ML-r²SCAN+rVV10 predicts that glassy Ge₄₉As₃₆Te₉Se₆ (remark: a learned potential made the glass) has an energy of formation ΔEf of 0.1 eV atom⁻¹.

ML-r²SCAN+rVV10 predicts that amorphous In31Ga15Te51As3 (remark: a learned potential made the glass) has an energy of formation ΔEf of -0.3 eV atom⁻¹.

ML-r²SCAN+rVV10 predicts that glassy Se₅₃Hf₃₉Te₈ (remark: a learned potential made the glass) has an energy of formation ΔEf of -1.3 eV atom⁻¹.

ML-r²SCAN+rVV10 gives glassy Li₂O-doped SiO₂ (3.6 mol% Li₂O) (remark: a learned potential made the glass) an energy of formation ΔEf of -3.0 eV atom⁻¹.

ML-r²SCAN+rVV10 gives glassy Ti₀.₆₉Ge₀.₃₁O₂ (remark: a learned potential made the glass) an energy of formation ΔEf of -2.8 eV atom⁻¹.

ML-r²SCAN+rVV10 gives glassy SnO₂-ZnO-ZrO₂ (14 mol% ZnO and 11 mol% ZrO₂, balance SnO₂) (remark: a learned potential made the glass) an energy of formation ΔEf of -1.9 eV atom⁻¹.

ML-r²SCAN+rVV10 predicts that glassy Se₆₈Ta₂₁As₁₁ (remark: a learned potential made the glass) has an energy of formation ΔEf of -0.6 eV atom⁻¹.

ML-DFT-r2SCAN predicts that melt-quenched amorphous Fe₅₅Co₄₁Ta₄ (remark: a learned potential made the glass) has an energy of formation ΔEf of 0.1 eV atom⁻¹.